Estimates, from a fitted model

For each compound: ML-estimated electron affinity [electron-volts]; ML-estimated linear coefficient of thermal expansion [ppm/K]
Li<sub>3</sub>Pr<sub>2</sub>Te<sub>2</sub>Br<sub>3</sub>Cl<sub>2</sub> is 3.11 25
Nd2ZnO4 is 2.24 11
RuS1.615O0.285 is 4.59 7.4
TeH<sub>6</sub>CNCl<sub>3</sub> is 3.47 30
SrCaAl<sub>2</sub>Zr<sub>2</sub>N<sub>6</sub> is 1.95 7.6
Y<sub>2</sub>Se<sub>3</sub> is 3.37 10
Sr<sub>0.15</sub>Ca<sub>0.85</sub>Te (Fm-3m, No. 225) is 2.78 15
CdNiSe<sub>2</sub> is 4.56 14
Cs<sub>4</sub>Sr<sub>3</sub>SiTe<sub>4</sub>Se<sub>3</sub> is 1.59 25
SnH<sub>5</sub>OBr<sub>3</sub>N<sub>2</sub> is 3.75 29
LiEu<sub>4</sub>C<sub>3</sub>Br<sub>3</sub>N<sub>6</sub> is 2.97 17
Na<sub>6</sub>SnCNF<sub>3</sub> (Pm-3m, No. 221) is 1.20 30
ZnAg<sub>6</sub>Hg<sub>3</sub>I<sub>14</sub> is 4.25 18
Zn<sub>0.29</sub>Sn<sub>1.71</sub>N<sub>2</sub> is 4.26 8
GaH5Cl3CN2 is 2.78 27
NaBe2F5 is 0.84 23